# Machine-learning estimates for known or invented materials (not calculations)

ML-r2SCAN meta-GGA run on Sc5Ir3 in P4/ncc finished: K_0 = 117 GPa
ML-r2SCAN meta-GGA run on Ba2CaBi2CuF14 in C2/c finished: modulus of rigidity (G) = 26.0 GPa
an ML model of a learned potential run on amorphous As57Al43 oxynitride with 28% N finished: ρ = 3.73 g/cm3
ML-r2SCAN+rVV10 with HSE06 band edges run on monolayer antimonene on Zn(0001) (remark: this method failed a lab check) finished: φ_Bn = 0.71 eV
ML-r2SCAN+rVV10 run on Pb2SSe in R-3m, (10-17) surface finished: surface formation energy = 0.43 J/m2
ML-DFT-LDA run on Tl2Cd4Y6N3 in Pm-3m, No. 221 finished: modulus of rigidity (G) = 62 GPa
ML-r2SCAN with HSE06's shift run on amorphous Ag40Zr18Te42 (remark: a learned potential made the glass; this method failed a lab check) finished: predicted Tauc gap = 1.39 eV
ML-r2SCAN+rVV10 run on RhLaTeO6 in P-31c, No. 163 finished: κ_L (avg., isotopically pure, 300 K, r2SCAN-BTE) = 8.1 W/m·K
ML-r2SCAN meta-GGA run on CuAl2/Si(110) finished: energy per unit interface area = 1.03 J/m2
ML-r2SCAN on a learned potential's paths run on MoScBaKO6 in P63mc, No. 186, Ba vacancy migration, ion charge: 2, path: the easiest finished: diffusion barrier = 3.21 eV
ML-r2SCAN+rVV10 run on IrCdCsCl6 in P312, No. 149 finished: conduction-band effective mass = 6.7 m₀
ML-r2SCAN meta-GGA run on Ni2Te10Pd3 in P-1, No. 2 finished: electron-phonon resistivity at 300 K = 48 uOhm cm
ML-r2SCAN+rVV10 run on Fe2CaSrSi2 in P4/nmm, No. 129 finished: K_0 = 43.7 GPa
ML-HSE06 + SOC run on GaAs0.5625Sb0.4375–Si0.5Ge0.5 heterointerface on a (001) Si0.5Ge0.5 substrate (remark: this method failed a lab check) finished: conduction band lineup (Si0.5Ge0.5 measured from GaAs0.5625Sb0.4375) = -0.23 eV
ML-r2SCAN meta-GGA run on glassy aluminum silicon yttrium oxynitride (Si/(Al+Si+Y) = 0.29, Y/(Al+Si+Y) = 0.14, N/(N+O) = 0.79) (remark: a learned potential made the glass) finished: static dielectric constant ε_0 = 11.5
ML-r2SCAN on a learned potential's paths run on ordered Cs2Te0.5S2.5 in P21/m, No. 11, Cs vacancy migration, ion charge: 1, path: the easiest finished: diffusion barrier = 0.38 eV
ML-HSE06 hybrid DFT run on TaRa2As3O12 in P-31m, No. 162 finished: ΔE_f = -2.11 eV atom⁻¹
ML-r2SCAN+rVV10 run on NiIrMo in F-43m, No. 216 finished: ΔE_f = -0.09 eV atom⁻¹
ML-r2SCAN+rVV10 run on MoSn3 in Pm-3n, No. 223, (100) slab finished: surface formation energy = 0.97 J/m2
ML-r2SCAN+rVV10 run on C18H20CuN6O8 in P-1, No. 2 finished: hole effective mass m_p* = 21.2 m₀
ML-r2SCAN meta-GGA run on ZnAl3ZrN5 in P63mc finished: ε_s = 14.8
ML-r2SCAN and r2SCAN+rVV10 run on Y2MgTe2Se2 in P2/m, No. 10 finished: ε_s = 16.1
ML-r2SCAN meta-GGA run on ZnCd2O3 in Imm2, No. 44 finished: ε_∞ (r2SCAN) = 6.37
ML-r2SCAN meta-GGA run on Ni2Au4Ge in P-1, No. 2 finished: predicted E_gap = 0.00 eV